Crystal & Space group & System & Method & Remark & Result \\
\hline
film of Sr$_{3}$GeO(010) on In$_{2}$Ge$_{2}$O$_{7}$(010) & - & - & ML-r²SCAN+rVV10 & this method failed a lab check & work of separation per unit area 2.30 J/m² \\
La2Zr2O7 & Fd-3m & - & ML-HSE & - & estimated band gap E$_{g}$ 5.60 eV \\
Al$_{2}$In$_{5}$Ca$_{4}$ & P2/m & - & ML-r²SCAN & - & plasma frequency ω$_{p}$ 4.71 eV \\
Fe$_{2}$TiB$_{4}$ (110) surface & Immm & - & ML-r²SCAN & - & WF 4.62 eV \\
BaWO$_{4}$(001) covered by Ti(0001) & - & - & ML-r²SCAN+rVV10 with HSE06 band edges & - & electron injection barrier 1.32 eV \\
La & Im-3m & dilute Cu solute & ML-r²SCAN & - & heat of solution with respect to the pure elemental solute 0.44 eV \\
BeMg$_{3}$S$_{4}$ & R3m & sulfur-on-beryllium antisite defect & ML-r²SCAN with HSE06 band edges & further charges may be stable & acceptor ionization energy (−/0) 2.13 eV \\
amorphous Se$_{0.53}$Si$_{0.35}$Te$_{0.12}$ & - & - & ML-r²SCAN with HSE06's shift & a learned potential made the glass; this method failed a lab check & estimated optical gap E$_{opt}$ from Tauc extrapolation 2.13 eV \\
GaN with an a-Nb$_{0.5}$Ge$_{0.5}$O$_{1.37}$N$_{0.59}$ overlayer & - & - & ML-r²SCAN with hybrid band edges & a learned potential made the glass; this method failed a lab check & conduction-band offset ΔE$_{c}$ (Nb$_{0.5}$Ge$_{0.5}$O$_{1.37}$N$_{0.59}$ relative to GaN) 0.59 eV \\
Tl(0001) contact to 1L MoSe$_{2}$ & - & - & ML-r²SCAN+rVV10 with HSE06 band edges & this method failed a lab check & electron injection barrier 0.36 eV \\
Mn$_{17}$Y$_{2}$C$_{2}$ (011) surface & P1 & - & ML-r²SCAN & - & WF 3.60 eV \\
Ti3Nb on amorphous ZrO2 with 2 O/nm² between them & - & - & ML-r²SCAN & a learned potential made the glass; this method failed a lab check & EWF 3.69 eV \\